Estimates from a network trained on simulations for known or invented materials (not calculations):

PtAu2Sn2La2 [P63/mmc] by ML-r2SCAN => reflectance (450 nm) 44 %
AlTa₂Sc₆ [C2/m, no. 12] by ML-r2SCAN => reflectance (450 nm) 51 %
Sr₆LaY₃Fe₂₄F₂ [P4/mmm, no. 123] by ML-r2SCAN => reflectance (450 nm) 48 %
MgNi₃Hg₂ [I4₁/amd, no. 141] by ML-r2SCAN => reflectance (450 nm) 46 %
Sc₄NiGa₁₂ [Im3̄m, no. 229] by ML-r2SCAN => reflectance (450 nm) 61 %
Sc₂Ge [P6̄2m, no. 189] by ML-r2SCAN => reflectance (450 nm) 44 %
ordered Mg₀.₅Zn₁.₅In₅.₂₅Ga₁.₇₅ [Cmcm, no. 63] by ML-r2SCAN => reflectance (450 nm) 85 %
Sr₂Pt₃AsGe₂ [Immm, no. 71] by ML-r2SCAN => reflectance (450 nm) 41 %
K₃YZr₇Sb₂S₁₃ [C2, no. 5] by ML-r2SCAN => reflectance (450 nm) 28 %
Ca₂Mg₂Zn [Fdd2, no. 43] by ML-r2SCAN => reflectance (450 nm) 69 %
LaNi₆Si₄ [P6̄m2, no. 187] by ML-r2SCAN => reflectance (450 nm) 45 %
Y3Pt2Ag [Cmmm] by ML-r2SCAN => reflectance (450 nm) 32 %
Y₂TaGe₆Pd₅Pt₄ [P3̄m1, no. 164] by ML-r2SCAN => reflectance (450 nm) 46 %
Mg₈In₂Ga [C2/m, no. 12] by ML-r2SCAN => reflectance (450 nm) 86 %
Tc₆SbTe₂Pd₇Ru₂ [I4/mmm, no. 139] by ML-r2SCAN => reflectance (450 nm) 61 %
NbAl₂Ga₂ [P4/nmm, no. 129] by ML-r2SCAN => reflectance (450 nm) 57 %